Estimated by a model fitted to DFT

cubic In$_{2}$O$_{3}$, complex formed by a La-on-In substitution and an Ag-on-In substitution (La$_{\mathrm{In}}$–Ag$_{\mathrm{In}}$); ML-predicted DFT-HSE06 (remark: shallow levels aren't counted); (1+/0) level relative to the valence band maximum: 0.62 eV
alpha-quartz GeO$_{2}$ [P3$_{1}$21], complex formed by an interstitial Fe atom and a P-on-Ge substitution (Fe$_{\mathrm{i}}$–P$_{\mathrm{Ge}}$); estimated DFT-HSE06 (remark: shallow levels aren't counted); (1+/1−) level relative to the valence band maximum: 4.94 eV
α-quartz SiO2 [P3221], S on O's site next to interstitial C; estimated DFT-HSE06 (remark: shallow levels aren't counted); (1−/2−) level relative to the valence band maximum: 5.9 eV
CuAu-I ordered In$_{0.5}$Ga$_{0.5}$As [P$\bar{4}$m2], complex formed by a Sr-on-In substitution and a Li-on-In substitution (Sr$_{\mathrm{In}}$–Li$_{\mathrm{In}}$), chemically ordered alloy; surrogate DFT-HSE06 (remark: shallow levels aren't counted); (1−/2−) level relative to the valence band maximum: 0.38 eV
CaF2 [Fm-3m], Be on Ca's site next to In on Ca's site; ML-DFT-HSE06 (remark: shallow levels aren't counted); (1−/2−) level relative to the valence band maximum: 9.13 eV
monoclinic ZrO2 [P21/c], Fe on Zr's site next to interstitial F; surrogate DFT-HSE06 (remark: shallow levels aren't counted); (1−/2−) level relative to the valence band maximum: 1.87 eV
C [Fd-3m], S on C's site next to interstitial F; estimated DFT-HSE06 (remark: shallow levels aren't counted); (1+/0) level relative to the valence band maximum: 3.38 eV
Si, complex formed by a substitutional S dopant and a substitutional Ag dopant (S$_{\mathrm{Si}}$–Ag$_{\mathrm{Si}}$); ML-DFT-HSE06 (remark: shallow levels aren't counted); (2+/1+) level relative to the valence band maximum: 0.02 eV
HfO2 [Pca21], Ti on Hf's site next to interstitial Cr; ML-predicted DFT-HSE06 (remark: shallow levels aren't counted); (3−/4−) level relative to the valence band maximum: 5.74 eV
hexagonal La$_{2}$O$_{3}$, complex formed by a Zn-on-La substitution and a Sr-on-La substitution (Zn$_{\mathrm{La}}$–Sr$_{\mathrm{La}}$); ML-predicted DFT-HSE06 (remark: shallow levels aren't counted); (1−/2−) level relative to the valence band maximum: 1.05 eV
h-BN [P63/mmc], Br on N's site next to a vacancy of B; ML-estimated DFT-HSE06 (remark: shallow levels aren't counted); (1+/1−) level relative to the valence band maximum: 2.87 eV
2H-MoS$_{2}$, complex formed by an interstitial Ni atom and a Ca-on-Mo substitution (Ni$_{\mathrm{i}}$–Ca$_{\mathrm{Mo}}$); surrogate DFT-HSE06 (remark: shallow levels aren't counted); (0/1−) level relative to the valence band maximum: 0.39 eV